Ta6ZrIn (Pm-3) was studied in ML-r²SCAN, where its reflectivity for light of wavelength 650 nm equals 60.9 %.